ML estimates for possibly hypothetical materials:

As₄O₈ (C2/c) by ML-hybrid DFT (HSE06) -> predicted band gap Eg 4.80 eV
Sr5Sb8O24(O2)2 (P321) by ML-hybrid DFT (HSE06) -> predicted band gap Eg 3.27 eV
AgHg₂GaS₄ (P1̄) by ML-hybrid DFT (HSE06) -> predicted band gap Eg 1.37 eV
Ba₂ScRhSe₅ (I4₁md) by ML-hybrid DFT (HSE06) -> predicted band gap Eg 1.05 eV
CoSb₂ (P2₁2₁2) by ML-hybrid DFT (HSE06) -> predicted band gap Eg 0.00 eV
ordered Ba₀.₈Ca₀.₂Cl₂ (R3̄m) by ML-hybrid DFT (HSE06) -> predicted band gap Eg 6.49 eV
K₇SrAl₈O₁₅N (P1̄) by ML-QSGW -> predicted band gap Eg 6.51 eV
Cd₁₁Zn₄GaPS₁₅ (Cm) by ML-HSEsol -> predicted band gap Eg 1.92 eV
Cu₂Ni₆Hg₉Ge₃Te₁₆ (P1) by ML-hybrid DFT (HSE06) -> predicted band gap Eg 0.07 eV
CaZr₂F₁₁ (Ibam) by ML-hybrid DFT (HSE06) -> predicted band gap Eg 0.14 eV
Pr₂B₈O₁₅ (P2/c) by ML-hybrid DFT (HSE06) (remark: 4f levels left out) -> predicted band gap Eg 7.26 eV
LaAu₂Sc₂ (R3) by ML-hybrid DFT (HSE06) -> predicted band gap Eg 0.00 eV